Rough figures, taken from calculations and perturbed at random

| Formula | Symmetry | Case | Functional | Remark | Result |
|---|---|---|---|---|---|
| monoclinic HfO2 | - | one Ta atom in place of a host Hf atom immediately neighbouring C on the O sublattice | approximate HSE06 | at or just beyond a band edge in HSE06 | ε(-2/-3) referenced to the valence band edge 6.27 eV |
| corundum (Al2O3) | - | nearest-neighbor pair of Zr at an Al site and a N_O substitution | approximate HSE06 | N_O–Zr_Al(+4) may not be converged; the host may rearrange around N_O–Zr_Al(+4) | +4/+2 ionization level above the VBM 0.94 eV |
| rhombohedral LaAlO3 | R-3c | Sr on the La site paired with a vacant La site | approximate HSE06 | Sr_La–v_La(-2) has rearranged away from the named sites; the host may rearrange around Sr_La–v_La(-2) | transition level above valence band (-2/-3) 1.11 eV |
| wurtzite BeO | P63mc | lithium on the beryllium site next to an extra, interstitial hydrogen atom | approximate HSE06 | - | transition level above valence band (+1/0) 0.15 eV |
| bixbyite In2O3 | - | C on O's site | approximate HSE06 | C_O(+6) may not be converged; the host may rearrange around C_O(+4) | ε(+6/+4) − E_V 1.58 eV |